ML estimates for possibly hypothetical materials (not first-principles results):

We ran ML-HSE06 + SOC on an AlAs$_{0.6875}$Sb$_{0.3125}$/AlAs$_{0.75}$Sb$_{0.25}$ heterostructure (substrate: InP(001)) (remark: this method failed a lab check) and found that its conduction-band edge of AlAs$_{0.75}$Sb$_{0.25}$ above that of AlAs$_{0.6875}$Sb$_{0.3125}$ is -0.1 eV. We ran ML-r2SCAN+rVV10 with HSE06 band edges on Cu on Nb's site in Cs2CuNbTe4 [Cm] (remark: further charges may be stable) and found that its (+1/0) donor level above the valence band is 0.2 eV. When glassy Y$_{0.53}$Si$_{0.26}$In$_{0.21}$O$_{1.63}$ is calculated with ML-DFT (r2SCAN) (remark: a learned potential made the glass), the DC dielectric constant is 14. When Ga at the Sn position (Ga$_\text{Sn}$) in ordered ZnSn$_{0.5}$Si$_{0.5}$As$_2$ [I$\bar{4}$, tetragonal] is calculated with ML-hybrid DFT (HSE06) (remark: further charges may be stable), the acceptor ionization energy (0/−1) is 0.0 eV. When Sc$_6$Ag$_5$Se [Fddd, orthorhombic] is calculated with ML-DFT (r2SCAN), the shear modulus is 30 GPa. We ran ML-DFT (r2SCAN) on In in the Ni matrix (T = 450 K) and found that its grain boundary segregation free energy is -0.7 eV. We ran ML-r2SCAN+rVV10 on glassy Zn$_{0.6}$K$_{0.24}$Sn$_{0.16}$O$_{1.04}$ (remark: a learned potential made the glass) and found that its mass density ρ$_m$ is 5.1 g/cc. We ran ML-r2SCAN with HSE06 band edges on a native Li interstitial (Li$_\text{i}$) in MgLiP [Pnma, orthorhombic] (at the defect's most favorable μ limit) (remark: further charges may be stable) and found that its formation energy with the Fermi level at midgap is 0.4 eV. We ran ML-hybrid DFT (HSE06) on NaMg$_6$GaTe$_8$ [F$\bar{4}$3m, cubic] and found that its estimated E$_g$ is 1.6 eV. When the (10$\bar{1}$) Ca$_3$As$_4$P$_2$N$_8$O$_6$ surface [P$\bar{1}$, triclinic] is calculated with ML-DFT (r2SCAN), the surface energy σ is 0.6 J/m2. When KVWO$_6$ [Pna2$_1$, orthorhombic] is calculated with ML-DFT (r2SCAN), the ΔH$_f$ is -2.5 eV atom⁻¹. We ran ML-r2SCAN with HSE06 band edges on Lu3Si5 on AlP(001) (remark: this method failed a lab check) and found that its Schottky barrier to the conduction band is 0.3 eV. We ran ML-r2SCAN+rVV10 on the (11$\bar{2}$0) ZnGaSbSe surface [R3m, rhombohedral] and found that its IP is 5.1 eV. We ran ML-PBE0 on Sr12Ca3Hf4NiO24 [R-3c] and found that its static dielectric constant ε$_0$ is 18. When amorphous Si50Ge25Al19Y6 oxide is calculated with ML-r2SCAN with HSE06's shift (remark: a learned potential made the glass; this method failed a lab check), the estimated optical band gap E$_g$ from the Tauc plot is 5.6 eV. We ran ML-r2SCAN+rVV10 with HSE06 band edges on CuZn (110) bonded to SnO2-terminated BaSnO$_3$ (001) (cubic perovskite structure) and found that its Schottky barrier to the conduction band is 0.0 eV.